Learned estimates of DFT results for materials that may not exist (not simulated directly).

According to ML-DFT-r2SCAN, the lanthanum iridium phosphide La4Ir5P5 [P2_1/c] has a shear wave velocity of 2.48 km s⁻¹.
According to ML-DFT-r2SCAN, the Nb-Mg-Rh compound Nb4Mg3Rh [P4/mmm] has a shear wave velocity of 2.67 km s⁻¹.
According to ML-DFT-r2SCAN, CaSiNi2 [Amm2] has a shear wave velocity of 3.07 km s⁻¹.
According to ML-DFT-r2SCAN, Y6C2Se3S [C2/m] has a shear wave velocity of 3.50 km s⁻¹.
According to ML-r2SCAN+U, Y5Co2Te12 [P222] has a shear wave velocity of 2.16 km s⁻¹.
At the ML-DFT-r2SCAN level, the La-Pd-Pt compound La4PdPt [Cmmm] shows a shear wave velocity of 1.47 km s⁻¹.
According to ML-DFT-r2SCAN, the terbium yttrium nickel germanide TbYNiGe2 [I-4m2] has a shear wave velocity of 2.69 km s⁻¹.
At the ML-r2SCAN+rVV10 level, Cs3KZr6Zn3In9 [C2/m] shows a shear wave velocity of 1.74 km s⁻¹.
At the ML-r2SCAN+rVV10 level, C4H14N2O7S2Zn [P-1] shows a shear wave velocity of 2.25 km s⁻¹.
At the ML-DFT-r2SCAN level, Sr9Cu6Pd4Pt4 [R3m] shows a shear wave velocity of 1.84 km s⁻¹.
At the ML-DFT-r2SCAN level, Zr5Se4 [C2/m] shows a shear wave velocity of 2.53 km s⁻¹.
According to ML-DFT-r2SCAN, the aluminum tungsten molybdenum boride Al3W2MoB4 [Amm2] has a shear wave velocity of 4.44 km s⁻¹.
At the ML-DFT-r2SCAN level, Sr2Cu(PO4)2 [C2/m] shows a shear wave velocity of 2.81 km s⁻¹.
At the ML-DFT-r2SCAN level, the Ga-Mn compound GaMn3 [P4/mmm] shows a shear wave velocity of 2.79 km s⁻¹.
According to ML-DFT-r2SCAN, Sm(HCO2)3 [I4_1/acd] has a shear wave velocity of 2.93 km s⁻¹.
At the ML-r2SCAN+U level, the cobalt ruthenium tantalum oxide CoRuTaO6 [Pc] shows a shear wave velocity of 3.54 km s⁻¹.
At the ML-DFT-r2SCAN level, Pt8BiSb2 [P63/mcm] shows a shear wave velocity of 1.33 km s⁻¹.
According to ML-DFT-r2SCAN, the Ta-Ga-Cu-Pd compound Ta18Ga3Cu2Pd [C2/m] has a shear wave velocity of 2.18 km s⁻¹.
At the ML-DFT-r2SCAN level, La2PtSi [Amm2] shows a shear wave velocity of 1.69 km s⁻¹.
At the ML-DFT-r2SCAN level, PrAlO3 [Pm] shows a shear wave velocity of 4.24 km s⁻¹.
At the ML-DFT-r2SCAN level, the In-Mg compound InMg13 [Fm-3c] shows a shear wave velocity of 3.33 km s⁻¹.
According to ML-DFT-r2SCAN, CaScPd8Sb2 [P-4m2] has a shear wave velocity of 2.01 km s⁻¹.
According to ML-DFT-r2SCAN, FeV2Te2O10 [P-1] has a shear wave velocity of 2.99 km s⁻¹.
At the ML-DFT-r2SCAN level, the tantalum oxide Ta4O3 [R-3m] shows a shear wave velocity of 2.96 km s⁻¹.
At the ML-DFT-r2SCAN level, the Ti-Ni-Zn compound Ti2Ni3Zn [P4mm] shows a shear wave velocity of 2.83 km s⁻¹.
According to ML-DFT-r2SCAN, the scandium gallium germanide ScGa4Ge [C2/m] has a shear wave velocity of 2.15 km s⁻¹.
At the ML-r2SCAN+rVV10 level, CuSbP2Te6 [C2] shows a shear wave velocity of 1.51 km s⁻¹.
At the ML-r2SCAN+rVV10 level, the nickel niobium selenide NiNb2Se4 [P3m1] shows a shear wave velocity of 2.55 km s⁻¹.
At the ML-DFT-r2SCAN level, Fe3Pt4 [I4/mmm] shows a shear wave velocity of 2.16 km s⁻¹.
At the ML-DFT-r2SCAN level, the barium rhodium iron silicide BaRhFeSi2 [I-4m2] shows a shear wave velocity of 2.69 km s⁻¹.
According to ML-DFT-r2SCAN, the Pd-Ag-Al compound Pd2AgAl8 [C2/m] has a shear wave velocity of 3.38 km s⁻¹.
According to ML-DFT-r2SCAN, the platinum thallium sulfide PtTl3S6 [R-3] has a shear wave velocity of 1.41 km s⁻¹.